Estimated by a model fitted to DFT

With ML-r2SCAN+rVV10, we obtain for Fm-3m LaH2(111) on P63/mmc Zn(0001) a work of interfacial separation of 1.46 J/m2.

Calculations on tetragonal MoO2(101) with an orthorhombic PdGe(011) overlayer with ML-r2SCAN+rVV10 yield a work of interfacial separation of 1.46 J/m2.

With ML-r2SCAN+rVV10, we obtain for fcc Rh(100) with a tetragonal ZrS(001) overlayer a work of interfacial separation of 2.74 J/m2.

Calculations on C40 NbGe2(10-10) with a trigonal Ti3O(10-11) overlayer with ML-r2SCAN+rVV10 yield a work of interfacial separation of 3.96 J/m2.

Calculations on tetragonal FePt(001) with an ε-Cu15Si4(100) overlayer with ML-r2SCAN+rVV10 yield a work of interfacial separation of 4.25 J/m2.

With ML-r2SCAN+rVV10, we obtain for α-Pt2Si(101) with a hexagonal Pt2Ge(10-10) overlayer a work of interfacial separation of 2.9 J/m2.

With ML-r2SCAN+rVV10, we obtain for P63/mmc Nb2AlC(0001) on Fm-3m Li2Te(111) (remark: this method failed a lab check: work of separation) a work of interfacial separation of 1.2 J/m2.

With ML-r2SCAN+rVV10, we obtain for a Cu(001) coating on V2C(110) (remark: this method has passed no lab check, and failed one on pairs that react) a work of separation (WoS) of 3.52 J/m2.

Calculations on spinel ZnAl2S4(100) with a cubic HfN(100) overlayer with ML-r2SCAN+rVV10 (remark: this method failed a lab check: work of separation) yield a work of interfacial separation of 1.53 J/m2.

Calculations on Pbam Ru5Si3(110) on Fm-3m AgBr(110) with ML-r2SCAN+rVV10 (remark: this method failed a lab check: work of separation) yield a work of interfacial separation of 1.82 J/m2.

Calculations on hexagonal Li3P(0001) with a trigonal Li2CeP2(0001) overlayer with ML-r2SCAN+rVV10 yield a work of interfacial separation of 1.09 J/m2.

Calculations on rhombohedral InF3(10-14) with a Ruddlesden-Popper Ca3Ti2O7(100) overlayer with ML-r2SCAN+rVV10 yield a work of interfacial separation of 1.69 J/m2.